# Surrogate-model predictions for materials that may not exist (not calculations)

When F12 Lu1 Mn1 Na2 Rb4 (space group Pm) is calculated with ML-r2SCAN shifted to the HSE06 gap, the Abbe's number is 78. We ran ML-r2SCAN+rVV10 shifted to the HSE06 gap on P5 Rb3 S18 Ti2 (space group Cc) and found that its Abbe's number is 8. When BaCr2(SeO3)4 (space group P-1) is calculated with ML-r2SCAN shifted to the HSE06 gap, the Abbe's number is 37. When O6 W1 Zr2 (space group P42/mnm) is calculated with ML-r2SCAN+U shifted to the HSE06 gap, the Abbe's number is 14. When Ga14 H15 N1 O2 (space group P-1) is calculated with ML-r2SCAN+rVV10 shifted to the HSE06 gap, the Abbe's number is 9. We ran ML-r2SCAN+U shifted to the HSE06 gap on Co1 F6 Sn1 (space group R-3) and found that its Abbe's number is 61. We ran ML-r2SCAN+rVV10 shifted to the HSE06 gap on Ca11 Ge2 H11 O14 S1 Ta1 (space group C2/c) and found that its Abbe's number is 30. We ran ML-r2SCAN shifted to the HSE06 gap on Ba1 La2 O4 (space group Cmce) and found that its Abbe's number is 36. We ran ML-r2SCAN shifted to the HSE06 gap on K1 Mo2 O8 Y1 (space group Pbcn) and found that its Abbe's number is 30. We ran ML-r2SCAN shifted to the HSE06 gap on CeHgF6 (space group Fm-3m) and found that its Abbe's number is 28. When Br1 Fr2 H1 (space group R-3m) is calculated with ML-r2SCAN+rVV10 shifted to the HSE06 gap, the Abbe's number is 25. When Ag1 H6 Ir1 Zr2 (space group Pnma) is calculated with ML-r2SCAN shifted to the HSE06 gap, the Abbe's number is 8. We ran ML-r2SCAN shifted to the HSE06 gap on Ba2 H2 O34 Pt1 S10 (space group P-1) and found that its Abbe's number is 59. When B13 F1 H13 N2 O1 S1 (space group P-1) is calculated with ML-r2SCAN+rVV10 shifted to the HSE06 gap, the Abbe's number is 26. We ran ML-r2SCAN shifted to the HSE06 gap on Cd4 K1 O12 V3 (space group Cc) and found that its Abbe's number is 24. We ran ML-r2SCAN shifted to the HSE06 gap on O9 Pu2 Sr3 Ti1 (space group P-3m1) and found that its Abbe's number is 19. We ran ML-r2SCAN shifted to the HSE06 gap on F3 La1 (space group P63cm) and found that its Abbe's number is 98. We ran ML-r2SCAN shifted to the HSE06 gap on Ca2SbN3 (space group P3m1) and found that its Abbe's number is 12. When Ho4Ti3O12 (space group Pc) is calculated with ML-r2SCAN shifted to the HSE06 gap + spin-orbit coupling, the Abbe's number is 30. When RbMgVO4 (space group P63mc) is calculated with ML-r2SCAN shifted to the HSE06 gap, the Abbe's number is 30. When Br1 Cl4 Cs5 (space group C2/m) is calculated with ML-r2SCAN+rVV10 shifted to the HSE06 gap, the Abbe's number is 45. When KRbTmAlF8 (space group P-1) is calculated with ML-r2SCAN shifted to the HSE06 gap, the Abbe's number is 118. We ran ML-r2SCAN shifted to the HSE06 gap on As4 Ca3 Cu3 O16 (space group P21/c) and found that its Abbe's number is 35. When Br6 Cd1 Cs1 Y1 (space group P312) is calculated with ML-r2SCAN+rVV10 shifted to the HSE06 gap, the Abbe's number is 28. When C26H38N4CuO4 (space group P-1) is calculated with ML-r2SCAN+rVV10 shifted to the HSE06 gap, the Abbe's number is 39. When Cl9 F3 Fr4 Rh2 Tl2 (space group Fm-3m) is calculated with ML-r2SCAN shifted to the HSE06 gap, the Abbe's number is 18. When Br12 Cd1 Mg4 Mn1 (space group P213) is calculated with ML-r2SCAN+U+rVV10 shifted to the HSE06 gap, the Abbe's number is 31. We ran ML-r2SCAN+rVV10 shifted to the HSE06 gap on YbGe13H12Br2N10 (space group I4/m) and found that its Abbe's number is 13. We ran ML-r2SCAN shifted to the HSE06 gap + spin-orbit coupling on Be1 Cd1 Hg2 I8 (space group P-1) and found that its Abbe's number is 9. When Ag1 La1 O8 S2 (space group P-3m1) is calculated with ML-r2SCAN shifted to the HSE06 gap, the Abbe's number is 63. When Ce1 Rb1 Se2 (space group P63/mmc) is calculated with ML-r2SCAN+rVV10 shifted to the HSE06 gap, the Abbe's number is 21. We ran ML-r2SCAN shifted to the HSE06 gap on Nb3 Se24 Y11 (space group P1) and found that its Abbe's number is 7.